Task: estimate the ML-r2SCAN meta-GGA result for an InAl₄As₅(001) slab in No. 4 (from the bulk band edges).
Answer: ionisation energy 5.41 eV

Q: What does ML-r²SCAN+U give for a Sr₄CaO₅(10-10) slab in No. 194 (from the bulk band edges)?
A: The ionisation energy is 3.93 eV.

Task: estimate the ML-r2SCAN meta-GGA result for a magnesium niobate(100) slab in No. 60 (from the bulk band edges).
Answer: ionisation energy 5.89 eV

Q: What does ML-r²SCAN+U give for a BaLaPuO₆(10-12) slab in No. 163 (from the bulk band edges)?
A: The ionisation energy is 6.21 eV.

Q: What does ML-HSE06 hybrid DFT give for a Ca₂Y₂O₅(041) slab in No. 55 (from the bulk band edges)?
A: The ionisation energy is 5.50 eV.

Task: estimate the ML-HSE06 hybrid DFT result for a Ba₆Sr₄Zn₅Se₁₅(010) slab in No. 9 (from the bulk band edges).
Answer: ionisation energy 4.86 eV

Q: What does ML-HSE06 hybrid DFT give for the (01-15) surface of AlBO3 in R-3c (from the bulk band edges)?
A: The ionisation energy is 9.30 eV.

Task: estimate the ML-HSE06 hybrid DFT result for the (010) surface of W(TeO3)2 in P21/c (from the bulk band edges).
Answer: ionisation energy 6.83 eV

Q: What does ML-r2SCAN meta-GGA give for a CsRbNpO₄(105) slab in No. 107 (from the bulk band edges)?
A: The ionisation energy is 3.88 eV.

Task: estimate the ML-HSE06 hybrid DFT result for a Se₃H₅LiO₄(10-1) slab in No. 14 (from the bulk band edges).
Answer: ionisation energy 6.49 eV

Task: estimate the ML-HSE06 hybrid DFT result for a CuNi₃O₄(001) slab in No. 140 (from the bulk band edges).
Answer: ionisation energy 5.29 eV

Q: What does ML-HSE06 hybrid DFT give for the (102) surface of K4Fe2O5 in P21/c (from the bulk band edges)?
A: The ionisation energy is 4.17 eV.

Q: What does ML-HSE06 hybrid DFT give for a cubic rubidium niobate(110) slab (from the bulk band edges)?
A: The ionisation energy is 7.28 eV.

Q: What does ML-r2SCAN meta-GGA give for a Ca₂Nb₆NiO₁₈(0001) slab in No. 164 (from the bulk band edges)?
A: The ionisation energy is 6.58 eV.

Task: estimate the ML-HSE06 hybrid DFT result for a RaBi₂O₆(0001) slab in No. 162 (from the bulk band edges).
Answer: ionisation energy 6.00 eV

Task: estimate the ML-HSE06 hybrid DFT result for a rocksalt radium sulfide(100) slab (from the bulk band edges).
Answer: ionisation energy 4.79 eV

Q: What does ML-r2SCAN meta-GGA give for the (110) surface of C5H9N2O8Tb in C2221 (from the bulk band edges) (remark: 4f levels left out)?
A: The ionisation energy is 7.18 eV.

Q: What does ML-r2SCAN meta-GGA give for a SrLa₂FeS₅(101) slab in No. 140 (from the bulk band edges)?
A: The ionisation energy is 4.75 eV.

Q: What does ML-r2SCAN meta-GGA give for a K₂RbAlF₆(10-14) slab in No. 166 (from the bulk band edges)?
A: The ionisation energy is 7.39 eV.

Q: What does ML-HSE06 hybrid DFT give for a Cs₂PbSnBi₂(100) slab in No. 1 (from the bulk band edges)?
A: The ionisation energy is 3.24 eV.

Q: What does ML-r²SCAN+U give for a Zr₃SnGe₄Pt₄O₂₀(111) slab in No. 2 (from the bulk band edges)?
A: The ionisation energy is 5.72 eV.

Task: estimate the ML-r²SCAN+rVV10 result for a GaSi₂As(10-11) slab in No. 160 (from the bulk band edges).
Answer: ionisation energy 4.84 eV

Task: estimate the ML-r2SCAN meta-GGA result for a TiSnO₄(100) slab in No. 65 (from the bulk band edges).
Answer: ionisation energy 7.88 eV

Q: What does ML-HSE06 hybrid DFT give for an alpha-magnesium antimonide(0001) slab (from the bulk band edges)?
A: The ionisation energy is 3.70 eV.

Q: What does ML-HSE06 hybrid DFT give for a double perovskite La₂MgGeO₆(10-14) slab (from the bulk band edges)?
A: The ionisation energy is 7.45 eV.

Q: What does ML-r2SCAN meta-GGA give for a CdGa₄As₄S(11-20) slab in No. 160 (from the bulk band edges)?
A: The ionisation energy is 5.16 eV.

Task: estimate the ML-HSE06 hybrid DFT result for the (-141) surface of C34H30O8 in P-1 (from the bulk band edges).
Answer: ionisation energy 5.96 eV

Task: estimate the ML-HSE06 hybrid DFT result for the (111) surface of Na2ZrSnS4 in P2/c (from the bulk band edges).
Answer: ionisation energy 4.39 eV

Q: What does ML-r2SCAN meta-GGA give for a KSbS₂(011) slab in No. 14 (from the bulk band edges)?
A: The ionisation energy is 4.62 eV.

Q: What does ML-HSE06 hybrid DFT give for a Ca₂AlSbO₆(211) slab in No. 225 (from the bulk band edges)?
A: The ionisation energy is 7.26 eV.

Task: estimate the ML-HSE06 hybrid DFT result for the (100) surface of Si3S7 in P21/c (from the bulk band edges).
Answer: ionisation energy 6.84 eV

Task: estimate the ML-HSE06 hybrid DFT result for a Mg₂Sc₂Ge₃C₂N₁₀(10-1) slab in No. 5 (from the bulk band edges).
Answer: ionisation energy 6.13 eV